{"formula": "Ca2FeScO6", "sg": "P2_1/c", "xc": "ML-r2SCAN+U", "energy of formation [eV/atom]": -2.8}
{"formula": "WC", "sg": "P-6m2", "case": "neutral C vacancy, C-rich", "xc": "ML-r²SCAN", "defect formation energy [eV]": 2.9}
{"formula": "WB2 on a Ge(100) substrate", "xc": "ML-r2SCAN with HSE06 band edges", "remark": "this method failed a lab check", "electron barrier [eV]": 0.6}
{"formula": "ordered Sr0.7Ca0.3", "sg": "C2/m", "case": "pair of Sr_Ca and Ca_Sr antisite defects, charge: 0", "xc": "ML-r²SCAN", "energy to exchange two nearby atoms [eV]": -0.1}
{"formula": "SrxPb1−xTiO3 (x = 0.5)/CaSnO3 on a (001) K0.5Na0.5Ta0.5Nb0.5O3 substrate", "xc": "an ML model of a dielectric-dependent hybrid with spin–orbit coupling", "remark": "this method failed a lab check", "hole barrier from the first layer into the second [eV]": 1.9}
{"formula": "HfRu(100) (Pm-3m) contact on RuSi(110) (P2_13)", "xc": "ML-r2SCAN+rVV10 with HSE06 band edges", "remark": "this method failed a lab check", "electron barrier [eV]": 0.5}
{"formula": "β-AlGaO3/β-(AlxGa1−x)2O3 (x = 0.375) on a (001) β-Al0.5Ga1.5O3 substrate", "xc": "an ML model of a dielectric-dependent hybrid with spin–orbit coupling", "remark": "this method failed a lab check", "hole barrier from the first layer into the second [eV]": -0.1}
{"formula": "YbRuB4", "sg": "Pbam", "xc": "ML-r²SCAN", "bulk modulus [GPa]": 226}
{"formula": "gamma-Pb3(VO4)2(0001) surface", "xc": "ML-r²SCAN", "surface energy [J/m2]": 0.3}
{"formula": "amorphous In41As15Se44", "xc": "ML-r2SCAN+rVV10", "remark": "a learned potential made the glass", "density [g/cm³]": 5.7}
{"formula": "RbZnScCl6", "sg": "C2", "xc": "ML-r2SCAN+rVV10", "mean electron mass [m_e]": 10}
{"formula": "InAs1−xPx (x = 0.8125)/GaAs on a (001) GaAs substrate", "xc": "ML-HSE06 with spin–orbit coupling", "remark": "this method failed a lab check", "electron barrier from the first layer into the second [eV]": 0.2}
{"formula": "Bi2TeO5(100) (Aem2)/SnO2(101) (P4_2/mnm) heterostructure", "xc": "ML-r2SCAN+rVV10 with HSE06 band edges", "valence offset (film less substrate) [eV]": 1.2}
{"formula": "Y3RuSb4(0001) surface", "sg": "P6_3/mmc", "xc": "ML-r2SCAN+rVV10", "work function [eV]": 4.5}
{"formula": "Hf2TeSc", "sg": "P63/mmc", "case": "(10-12) surface", "xc": "ML-r²SCAN", "work function [eV]": 3.4}
{"formula": "a-Al2O3/crystalline Ni3RuN4 interface", "xc": "ML-r²SCAN", "remark": "a learned potential made the glass; this method failed a lab check", "effective work function [eV]": 4.3}
{"formula": "Mg2Zn4As3N9", "sg": "Cmc2_1", "xc": "ML-HSE", "static permittivity": 10}
{"formula": "Ho12BeCoTe2S2", "sg": "P4/mbm", "xc": "ML-r2SCAN+rVV10", "plasma frequency [eV]": 1.9}
{"formula": "C20H12Cd3N2O12", "sg": "P-1", "xc": "ML-HSE", "estimated band gap [eV]": 4.0}
{"formula": "Al", "sg": "Fm-3m", "case": "dilute Ti solute", "xc": "ML-r²SCAN", "heat of solution from its element [eV]": -1.2}
{"formula": "Cs2CeAg2Se4", "sg": "C2/m", "xc": "ML-r²SCAN", "electronic permittivity by r2SCAN": 6.7}
{"formula": "β-Al0.75In0.5Ga0.75O3/β-Ga2O3 on β-Al0.5In0.25Ga1.25O3(010)", "xc": "an ML model of a dielectric-dependent hybrid with spin–orbit coupling", "remark": "this method failed a lab check", "electron barrier from the first layer into the second [eV]": 0.0}
{"formula": "SnH4C6", "sg": "P212121", "xc": "ML-r2SCAN+rVV10", "energy of formation [eV/atom]": 0.1}
{"formula": "SrZn6Pd2Au", "sg": "C2", "case": "(11-1) surface", "xc": "an ML model of the study of adsorption in HSE06+D4 (starting from r2SCAN+rVV10's structures)", "adsorption energy of C by HSE06+D4 [eV]": 3.6}